# A fitted model's guesses (not calculations)

Calculations on amorphous Al46Mg34Hf20 oxide with ML-r²SCAN+rVV10 (remark: a learned potential made the glass) yield a Young's modulus of 141 GPa.

With ML-r²SCAN+rVV10, we obtain for amorphous Zr0.96Sn0.04Ox (remark: a learned potential made the glass) a Young's modulus of 140 GPa.